# Predictions of a model fitted to DFT (not calculations)

At the ML-G0W0 with spin-orbit coupling level, InZn₂SbN₄ (Pmn2₁) shows an estimated bandgap of 1.22 eV.

At the ML-r2SCAN meta-GGA level, the Ni₃Sn₄–zinc sulfide (110) interface shows an interface energy E_int of 1.02 J m⁻².

At the ML-r2SCAN meta-GGA level, amorphous Si54Hf46 oxynitride with 76% N (remark: a learned potential made the glass) shows a total dielectric constant (electronic + ionic) of 15.1.

According to ML-r2SCAN meta-GGA, KSbO₂ (C2/c) (at T = 300 K) has an isotopically pure lattice thermal conductivity of 2.22 W/m·K.